Predictions of a model fitted to DFT for possibly hypothetical materials (not calculations).

Calculations on amorphous Al96Y4 oxynitride with 37% N with an ML model of a learned potential yield a mass per unit volume of 3.1 g/cm³.

With an ML model of a learned potential, we obtain for amorphous silicon scandium tantalum oxide (Si0.51Sc0.37Ta0.12O1.875) a mass per unit volume of 3.4 g/cm³.

Calculations on amorphous Te-As-Sb-Ge (23 at.% As, 19 at.% Sb and 11 at.% Ge, balance Te) with an ML model of a learned potential yield a mass per unit volume of 5.6 g/cm³.

With an ML model of a learned potential, we obtain for amorphous magnesium aluminum titanium silicon oxide (Mg0.43Al0.41Ti0.09Si0.07O1.365) a mass per unit volume of 3.0 g/cm³.

With an ML model of a learned potential, we obtain for amorphous La14.4Si14.4Mg12.4O50.5N8.2 a mass per unit volume of 4.4 g/cm³.

Calculations on amorphous Si66Ta23Y11 oxide with an ML model of a learned potential yield a mass per unit volume of 3.7 g/cm³.

Calculations on amorphous Si-Y-O (cation ratio Si:Y = 86:14) with an ML model of a learned potential yield a mass per unit volume of 2.5 g/cm³.

With an ML model of a learned potential, we obtain for amorphous As16Si14S48Se22 a mass per unit volume of 2.7 g/cm³.

With an ML model of a learned potential, we obtain for amorphous Sb66Y34 oxide a mass per unit volume of 4.7 g/cm³.

Calculations on amorphous Se-Te-Sb (27 at.% Te and 13 at.% Sb, balance Se) with an ML model of a learned potential yield a mass per unit volume of 5.0 g/cm³.

Calculations on amorphous aluminum silicon lanthanum oxide (Al0.63Si0.33La0.04O1.665) with an ML model of a learned potential yield a mass per unit volume of 2.8 g/cm³.

Calculations on amorphous Ge-Ta-O (cation ratio Ge:Ta = 90:10) with an ML model of a learned potential yield a mass per unit volume of 3.6 g/cm³.

With an ML model of a learned potential, we obtain for amorphous Ge-Te-Ga (22 at.% Te and 19 at.% Ga, balance Ge) a mass per unit volume of 5.0 g/cm³.

Calculations on amorphous Se-As-S (26 at.% As and 13 at.% S, balance Se) with an ML model of a learned potential yield a mass per unit volume of 3.9 g/cm³.

Calculations on amorphous La41Al38Si13Mg8 oxide with an ML model of a learned potential yield a mass per unit volume of 4.5 g/cm³.

Calculations on amorphous silicon tantalum lanthanum oxide (Si0.62Ta0.2La0.18O2.01) with an ML model of a learned potential yield a mass per unit volume of 4.0 g/cm³.